Learned estimates of DFT results

| Crystal | Symmetry | Case | Functional | Remark | Result |
|---|---|---|---|---|---|
| tetragonal CuMn₂Zr₃ | #123 | - | ML-GGA-PBEsol | - | estimated E_gap 0.00 eV |
| junction between AlAs₁₋ₓPₓ (x = 0.625) and InₓAl₁₋ₓAs (x = 0.3125) on GaAs(001) | - | - | ML-HSE06+SOC | this method failed a lab check | hole barrier from the first layer into the second layer -0.52 eV |
| orthorhombic lithium gallium telluride (LiGaTe₂) | #29 | (110)-oriented surface | ML-r²SCAN | - | E_surf 0.30 J/m^2 |
| CaGa2O4 | P21/m | - | ML-r2SCANh | without LO-TO splitting | maximum zone-center phonon frequency (no LO-TO splitting) 676 cm^-1 |